Values estimated by a neural network for materials that may not exist

F-43m TiNiSn(110) with a P2₁/m HfS₃(001) overlayer was studied in ML-r2SCAN+rVV10 with HSE06 band edges, where its valence offset (film less substrate) equals -0.93 eV.

GaAu₂Sc [P6₃/mmc] was studied in ML-DFT (r2SCAN), where its plasma frequency equals 4.46 eV.

InCuNa₂F₈ [P-1] was studied in ML-hybrid DFT (HSE06), where its estimated band gap equals 3.37 eV.

Within ML-DFT (r2SCAN), Ga₄CdTa₂Zr₂O₁₆ [P2₁] is found to have a bulk modulus of 201 GPa.